* rhombohedral Sc2Zr7O2N8 [R-3m, No. 166], neutral vacancy on the O sublattice, O-rich: ML-DFT-r2SCAN energy of formation 5.35 eV
* tetragonal Ti3Si(110) surface [P42/n, No. 86]: ML-DFT-r2SCAN F adsorption energy (r2SCAN) -2.77 eV
* Al0.49Y0.26Si0.25O1.243N0.255 glass: ML-r2SCAN+rVV10 (remark: a learned potential made the glass) material density 3.62 g/cm^3
* Na2CaNpF8 [I-4m2], (110) surface, from the bulk band edges: ML-DFT-HSE06 ionisation energy 7.92 eV